# Approximate values from a learned model for possibly hypothetical materials (not calculations)

Within an ML model of a dielectric-dependent hybrid + SOC, β-In0.25Ga1.75O3/β-LuScO3 on β-Ga2O3(−201) (remark: this method failed a lab check) is found to have a conduction band lineup (β-LuScO3 measured from β-In0.25Ga1.75O3) of 2.2 eV.
Within an ML model of a dielectric-dependent hybrid + SOC, the YScO3/SrSnO3 interface, strained to CaZr0.5Ge0.5O3 (001) (remark: this method failed a lab check) is found to have a conduction band lineup (SrSnO3 measured from YScO3) of -2.9 eV.
Within an ML model of a dielectric-dependent hybrid + SOC, β-In0.5Ga1.5O3/β-Al0.75In0.25GaO3 on β-Al0.25Ga1.75O3(010) (remark: this method failed a lab check) is found to have a conduction band lineup (β-Al0.75In0.25GaO3 measured from β-In0.5Ga1.5O3) of 1.0 eV.
the Ba0.5Ca0.5Zr0.5Hf0.5O3/PbZrxSn1−xO3 (x = 0.75) interface, strained to BaSnO3 (001) was studied in an ML model of a dielectric-dependent hybrid + SOC (remark: this method failed a lab check), where its conduction band lineup (PbZr0.75Sn0.25O3 measured from Ba0.5Ca0.5Zr0.5Hf0.5O3) equals -1.2 eV.
NaNbO3/Sr0.5Pb0.5Zr0.25Sn0.75O3 on Sr0.5Ca0.5ZrO3(001) was studied in an ML model of a dielectric-dependent hybrid + SOC (remark: this method failed a lab check), where its conduction band lineup (Sr0.5Pb0.5Zr0.25Sn0.75O3 measured from NaNbO3) equals 1.6 eV.
Within an ML model of a dielectric-dependent hybrid + SOC, the CaSnO3/SrHfxTi1−xO3 (x = 0.25) interface, strained to LaAl0.5In0.5O3 (001) (remark: this method failed a lab check) is found to have a conduction band lineup (SrHf0.25Ti0.75O3 measured from CaSnO3) of -0.3 eV.
the β-(AlxGa1−x)2O3 (x = 0.375)/β-AlInxGa1−xO3 (x = 0.5) interface, strained to β-Al0.75Ga1.25O3 (−201) was studied in an ML model of a dielectric-dependent hybrid + SOC (remark: this method failed a lab check), where its conduction band lineup (β-AlIn0.5Ga0.5O3 measured from β-Al0.75Ga1.25O3) equals -0.4 eV.
the BaZrxTi1−xO3 (x = 0.75)/NaSbO3 interface, strained to LaSc0.25Al0.75O3 (001) was studied in an ML model of a dielectric-dependent hybrid + SOC (remark: this method failed a lab check), where its conduction band lineup (NaSbO3 measured from BaZr0.75Ti0.25O3) equals -1.5 eV.